ML-DFT-r2SCAN gives Ba6Si3W5Au4 (P-4m2) a reflectivity (650 nm) of 45.0 %. ML-DFT-r2SCAN predicts that AgBiTe3 (R-3m) has a reflectivity (650 nm) of 68.3 %. ML-DFT-r2SCAN predicts that CaIrZnIn (Cmc21) has a reflectivity (650 nm) of 61.6 %. ML-DFT-r2SCAN gives ordered Hf0.8Ti0.2Pd (P4/mmm) a reflectivity (650 nm) of 66.3 %. ML-DFT-r2SCAN gives WMnAl2 (P4mm) a reflectivity (650 nm) of 52.7 %. ML-DFT-r2SCAN predicts that LaPd4Al (Cmmm) has a reflectivity (650 nm) of 60.3 %. ML-DFT-r2SCAN predicts that Ba2Zr2ZnB8Pd3 (Cmmm) has a reflectivity (650 nm) of 49.1 %. ML-DFT-r2SCAN predicts that Sr3La3V7B4Rh7 (P3) has a reflectivity (650 nm) of 53.5 %. ML-DFT-r2SCAN gives ThIn2 (P6/mmm) a reflectivity (650 nm) of 58.7 %. ML-r2SCAN+rVV10 predicts that LaErSb2 (Pmmn) has a reflectivity (650 nm) of 39.1 %. ML-DFT-r2SCAN predicts that Ca4Al2V3Si8Rh3 (P-4m2) has a reflectivity (650 nm) of 49.2 %. ML-DFT-r2SCAN gives Ir2MgAl8 (Immm) a reflectivity (650 nm) of 55.8 %. ML-DFT-r2SCAN gives VBe2 (P63/mmc) a reflectivity (650 nm) of 59.2 %. ML-DFT-r2SCAN gives UTa6Rh2 (C2/m) a reflectivity (650 nm) of 63.9 %. ML-DFT-r2SCAN predicts that CHfIn6 (P4/mmm) has a reflectivity (650 nm) of 69.1 %. ML-DFT-r2SCAN gives Ba2Au4In3V (P-4m2) a reflectivity (650 nm) of 62.3 %. ML-DFT-r2SCAN gives CsY2Au7 (R-3m) a reflectivity (650 nm) of 58.5 %. ML-DFT-r2SCAN gives Gd3MgAl2In3Au19 (P4mm) a reflectivity (650 nm) of 69.6 %. ML-DFT-r2SCAN predicts that Y3Rh2AlCa3 (P2/c) has a reflectivity (650 nm) of 54.3 %. ML-DFT-r2SCAN gives Mg3Pd2Bi2 (C2/m) a reflectivity (650 nm) of 55.2 %. ML-DFT-r2SCAN gives Ba2PdPt4Sb3 (P2/m) a reflectivity (650 nm) of 48.5 %. ML-DFT-r2SCAN predicts that YMg2Ga3 (P63/mmc) has a reflectivity (650 nm) of 65.8 %. ML-DFT-r2SCAN predicts that Sr8P12Pd3Rh9 (P1) has a reflectivity (650 nm) of 45.2 %. ML-DFT-r2SCAN gives Sc2Zn3Si (Pmm2) a reflectivity (650 nm) of 52.1 %. ML-DFT-r2SCAN predicts that In14WNi (P4/mmm) has a reflectivity (650 nm) of 77.0 %. ML-DFT-r2SCAN gives TaPd2Pt (I4/mmm) a reflectivity (650 nm) of 51.7 %. ML-r2SCAN+rVV10 predicts that LiTi3Se6 (P-3m1) has a reflectivity (650 nm) of 41.8 %. ML-DFT-r2SCAN gives AuAgLi4 (P4/mmm) a reflectivity (650 nm) of 86.4 %. ML-DFT-r2SCAN gives Ba8Pt3Au2 (Amm2) a reflectivity (650 nm) of 53.4 %. ML-DFT-r2SCAN gives ScCa2Al2Ge2 (Immm) a reflectivity (650 nm) of 45.1 %. ML-DFT-r2SCAN gives SrGa2 (P4/nmm) a reflectivity (650 nm) of 59.2 %. ML-r2SCAN+rVV10 gives Li4Ca3Te4 (Immm) a reflectivity (650 nm) of 14.0 %.